compound & space group & system & functional & remark & result \\
\hline
CF11GdK2N2Ni2 & No. 62 & - & ML-DFT (r2SCAN) & - & high-frequency dielectric constant 2.24 \\
AgCaSTe2Y & No. 63 & migration of the Ag interstitial, ion charge: 1, path: the easiest & ML-HSE06 on a learned potential's paths & - & diffusion energy barrier 0.28 eV \\
non-crystalline Mg21.2Ta11.2Si6.2O61.5 & - & - & ML-DFT (r2SCAN) & a learned potential made the glass & predicted band gap (tail states included) 4.01 eV \\
1L-GaTe in contact with Bi(01-12) & - & - & ML-r²SCAN+rVV10 with HSE06 band edges & this method failed a lab check & n-type Schottky barrier 0.59 eV \\